Calculated results with some random noise added

With approximate HSE06, we obtain for the Al–Ge complex (Al_{Zr}–Ge_{Zr}) in monoclinic zirconium oxide (P2₁/c) a (1-/0) level relative to the valence band maximum of 0.9 eV. With approximate HSE06, we obtain for the Ti–O complex (Ti_{Hf}–Oᵢ) in monoclinic hafnium dioxide (P2₁/c) a (3-/2-) level's depth below the conduction band minimum of 1.98 eV.